Surrogate-model predictions

crystal, symmetry, case, theory, remark, result
SiC, F-43m, "migration of the tungsten interstitial, 3C, q=0", estimated HSE06, -, migration barrier 2.45 eV
alpha-Al2O3, R-3c, titanium–scandium complex (Ti(Al)–Sc(Al)), ML-predicted HSE06, shallow levels aren't counted, acceptor level (0/-) above Ev 6.01 eV
HfZrO4, Pc, "Si on Hf's site next to interstitial Cu, an ordered alloy", estimated HSE06, -, "E_bind (Si(Hf)[0] + Cu(i)[-] -> (Si(Hf)-Cu(i))[-], energy cost of separating the pair) 1.56 eV"
α-quartz SiO2, -, vacancy–antimony complex (V(Si)–Sb(Si)), ML-estimated HSE06, -, "E_bind (Sb(Si)[+] + V(Si)[0] -> (Sb(Si)-V(Si))[+], energy cost of separating the pair) 1.52 eV"
InP, -, "migration of the germanium interstitial, q=+4", estimated r2SCAN, -, migration barrier 1.92 eV
monoclinic HfO2, -, iron–nitrogen complex (Fe(i)–N(O)), ML-HSE06, -, "E_bind (N(O)[-] + Fe(i)[0] -> (N(O)-Fe(i))[-], energy cost of separating the pair) 0.25 eV"
ZnTe, -, "migration of the manganese interstitial, q=+2", ML-r2SCAN, -, migration barrier 0.59 eV
Si, -, copper–ruthenium complex (Cu(i)–Ru(Si)), surrogate HSE06, shallow levels aren't counted, acceptor level (0/-) above Ev 1.01 eV
GaN, -, gallium–zirconium complex (Ga(i)–Zr(Ga)), surrogate HSE06, -, "E_bind (Zr(Ga)[+] + Ga(i)[3+] -> (Zr(Ga)-Ga(i))[4+], energy cost of separating the pair) -0.98 eV"
baddeleyite (ZrO2), -, zirconium–antimony complex (Zr(O)–Sb(Zr)), estimated HSE06, shallow levels aren't counted, double acceptor level (-/2-) below Ec 0.3 eV
ZnO, -, manganese–copper complex (Mn(Zn)–Cu(Zn)), estimated HSE06, -, "E_bind (neutral defects, energy cost of separating the pair) 0.24 eV"
CuAu-type InGaAs2, -, "potassium–zirconium complex (K(i)–Zr(Ga)), alloy in an ordered configuration", ML-predicted HSE06, -, "E_bind (p-type limit, EF = Ev, energy cost of separating the pair) -0.21 eV"